Surrogate-model predictions

crystal & symmetry & case & method & remark & result \\
\hline
GaN & - & substitutional silicon on the nitrogen site next to substitutional magnesium on the gallium site (Si$_{\mathrm{N}}$–Mg$_{\mathrm{Ga}}$) & ML-estimated HSE06 & - & association energy for (Mg$_{\mathrm{Ga}}$-Si$_{\mathrm{N}}$)′ formed from Mg$_{\mathrm{Ga}}$′ + Si$_{\mathrm{N}}^{×}$ (positive means attraction) 0.09 eV \\
AlN & - & interstitial cobalt atom next to substitutional manganese on the aluminum site (Co$_{\mathrm{i}}$–Mn$_{\mathrm{Al}}$) & estimated HSE06 & - & association energy for (Mn$_{\mathrm{Al}}$-Co$_{\mathrm{i}}$)$^{•••}$ formed from Mn$_{\mathrm{Al}}^{•}$ + Co$_{\mathrm{i}}^{••}$ (positive means attraction) -0.38 eV \\
zinc-blende GaAs & F-43m & C on As's site next to interstitial vanadium (V, which isn't a vacancy) & ML-estimated HSE06 & - & association energy for (C$_{\mathrm{As}}$-vanadium$_{\mathrm{i}}$)$^{×}$ formed from C$_{\mathrm{As}}$′ + vanadium$_{\mathrm{i}}^{•}$ (positive means attraction) 0.55 eV \\
bixbyite Sc$_{2}$O$_{3}$ & - & interstitial barium (Ba$_{\mathrm{i}}$) diffusion, q = +2 & surrogate r²SCAN & - & migration barrier 2 eV \\
alpha-quartz GeO$_{2}$ & - & missing oxygen atom next to substitutional chlorine on the oxygen site (V$_{\mathrm{O}}$–Cl$_{\mathrm{O}}$) & estimated HSE06 & shallow levels aren't counted & (+/0) CTL below the CBM 0.53 eV \\
β-Si3N4 & P63/m & P on Si's site next to interstitial Mn & estimated HSE06 & - & association energy for Fermi level in the middle of the gap (positive means attraction) 0.41 eV \\
Si & - & interstitial lithium atom next to an interstitial carbon atom (Li$_{\mathrm{i}}$–C$_{\mathrm{i}}$) & estimated HSE06 & - & association energy for neutral defects (positive means attraction) 1.34 eV \\
monoclinic ZrO$_{2}$ & - & substitutional lutetium on the zirconium site next to substitutional lithium on the zirconium site (Lu$_{\mathrm{Zr}}$–Li$_{\mathrm{Zr}}$) & ML-predicted HSE06 & - & association energy for (Li$_{\mathrm{Zr}}$-Lu$_{\mathrm{Zr}}$)$^{×}$ formed from Li$_{\mathrm{Zr}}^{•}$ + Lu$_{\mathrm{Zr}}$′ (positive means attraction) 0.88 eV \\